Machine-learning estimates (not calculations).

Calculations on amorphous Ge14Ga10Te76 with ML-HSE06 (remark: a learned potential made the glass) yield an estimated energy gap excluding band tails of 1.3 eV.
With ML-r2SCAN, we obtain for amorphous Si56Al26Ca18 oxide (remark: a learned potential made the glass) an ε(0) of 6.3.
Calculations on the (001) La₂Rh₄Si₃Ti surface [P4̄m2, #115] with an ML model of the study of adsorption in HSE06 (starting from r2SCAN's structures) yield an E_ad of H using HSE06 of -0.6 eV.
Calculations on O migration by the vacancy mechanism in CeHf7O16 [P-1] (charge: -2, path: the easiest) with ML-r2SCAN on a learned potential's paths yield an activation barrier for hopping of 0.8 eV.
Calculations on the tin(101)–1L platinum disulfide interface with ML-r2SCAN+rVV10 with HSE06 band edges (remark: this method failed a lab check) yield a Schottky barrier height for electrons of 0.8 eV.
With ML-r2SCAN, we obtain for ScIn₃/boron phosphide (110) an energy per unit interface area of 1.2 J m⁻².
With ML-r2SCAN+rVV10 with HSE06 band edges, we obtain for a missing S atom in ReS₈TaW₂ [Cm, #8] (at the defect's most favorable μ limit) (remark: further charges may be stable) a defect formation enthalpy with the Fermi energy at midgap of 1.8 eV.
With ML-HSE06, we obtain for the (110) surface of Al2TeSe2 [I41md] (from the bulk band edges) a valence band maximum below the vacuum level of 6.0 eV.
Calculations on the (102̄) AgS₄Sb₉Se₆Sn₂ surface [P1, #1] with ML-r2SCAN+rVV10 yield a surface energy per unit area of 0.3 J m⁻².
With ML-r2SCAN with HSE06 band edges, we obtain for a missing Ag atom in Ag₃HfInO₅ [C2/m, #12] (at the defect's most favorable μ limit) (remark: further charges may be stable) a defect formation enthalpy with the Fermi energy at midgap of 1.0 eV.
With ML-r2SCAN, we obtain for the zirconia/Pb₃Ni interface (remark: a learned potential made the glass) a work of separation with slabs frozen at the interface geometry of 0.2 J m⁻².
Calculations on amorphous Al69Ta25Si6 oxide with ML-r2SCAN with HSE06's shift (remark: a learned potential made the glass; this method failed a lab check) yield an estimated E_g (Tauc) of 5.1 eV.
With ML-r2SCAN+rVV10, we obtain for the 1T-TaS₂–1L molybdenum diselenide interface an unrelaxed interfacial cleavage energy of 0.3 J m⁻².
With ML-r2SCAN, we obtain for Ge₂Rh [I4/mcm, #140] a bulk modulus B of 149 GPa.
With ML-r2SCAN+U, we obtain for Ba4Cr3O9 [C2] a formation energy per atom of -2.7 eV/atom.
Calculations on the (110) As₃CsIr₂Ru surface [C2, #5] with ML-r2SCAN yield a surface energy per unit area of 0.6 J m⁻².
Calculations on Ge₃₁Zn₃.₄O₆₅.₅ glass with ML-r2SCAN (remark: a learned potential made the glass) yield an ε(0) of 6.4.
With an ML model of a learned potential, we obtain for amorphous Si50Sr34Sc16 oxide a ρ of 3.4 g/cc.
Calculations on the (001) BiOSbSr₄ surface [P1̄, #2] (from the bulk band edges) with ML-HSE06 yield a valence band maximum below the vacuum level of 3.5 eV.
With ML-r2SCAN with hybrid band edges, we obtain for amorphous Dy0.8Y0.2O1.5 on GaN (remark: a learned potential made the glass; this method failed a lab check; 4f levels left out) a conduction-band offset ΔE_c (Dy₀.₈Y₀.₂O₁.₅ relative to GaN) of 1.3 eV.
Calculations on Bi₁₅Ir₁₂Si₂Sn [I4, #79] with ML-r2SCAN yield a formation energy per atom of -0.1 eV/atom.
With ML-r2SCAN+rVV10, we obtain for the (100) BeHg₂Te₄Zn surface [I4̄2m, #121] a surface energy per unit area of 0.4 J m⁻².
With ML-r2SCAN+rVV10, we obtain for amorphous Ge2Te91Se7 (remark: a learned potential made the glass) an E_form of 0.1 eV/atom.
With ML-r2SCAN, we obtain for Ba₂BiMg₄Se₃ [P4̄m2, #115] a ħω_p of 3.2 eV.